Task: estimate the ML-r2SCAN+rVV10 result for the NbN(100)–ML SnSe2 interface.
Answer: unrelaxed work of separation W_sep 2.34 J/m²

Task: estimate the ML-r2SCAN+rVV10 result for monolayer GaS on Tl(10-10).
Answer: unrelaxed work of separation W_sep 0.29 J/m²

Q: What does ML-r2SCAN+rVV10 give for the Hf(10-10)–ML MoTe2 interface?
A: The unrelaxed work of separation W_sep is 1.74 J/m².

Q: What does ML-r2SCAN+rVV10 give for the TiTe2–ML GaTe interface?
A: The unrelaxed work of separation W_sep is 0.24 J/m².

Q: What does ML-r2SCAN+rVV10 give for the Nb2CS2–ML SnS interface?
A: The unrelaxed work of separation W_sep is 0.41 J/m².

Q: What does ML-r2SCAN+rVV10 give for the Mg(0001)–ML SnO interface?
A: The unrelaxed work of separation W_sep is 0.30 J/m².

Task: estimate the ML-r2SCAN+rVV10 result for monolayer HfSe2 on NiAl(110).
Answer: unrelaxed work of separation W_sep 0.50 J/m²

Q: What does ML-r2SCAN+rVV10 give for the VN(100)–ML WS2 interface?
A: The unrelaxed work of separation W_sep is 0.57 J/m².

Task: estimate the ML-r2SCAN+rVV10 result for the Re(0001)–ML α-In2Se3 (octahedral In down) interface.
Answer: unrelaxed work of separation W_sep 2.92 J/m²

Q: What does ML-r2SCAN+rVV10 give for the NiSi2(110)–ML GaSe interface?
A: The unrelaxed work of separation W_sep is 0.33 J/m².

Task: estimate the ML-r2SCAN+rVV10 result for monolayer SnS2 on ZrN(100).
Answer: unrelaxed work of separation W_sep 2.96 J/m²

Q: What does ML-r2SCAN+rVV10 give for monolayer PtTe2 on VS2?
A: The unrelaxed work of separation W_sep is 0.34 J/m².

Q: What does ML-r2SCAN+rVV10 give for the NiAl(110)–ML Bi2Te3 interface?
A: The unrelaxed work of separation W_sep is 1.00 J/m².

Task: estimate the ML-r2SCAN+rVV10 result for the Ti2CCl2–ML PtS2 interface.
Answer: unrelaxed work of separation W_sep 0.24 J/m²

Task: estimate the ML-r2SCAN+rVV10 result for the Al(100)–ML SnS2 interface.
Answer: unrelaxed work of separation W_sep 7.55 J/m²

Q: What does ML-r2SCAN+rVV10 give for the Sb(0001)–ML WSSe (Se side down) interface?
A: The unrelaxed work of separation W_sep is 0.25 J/m².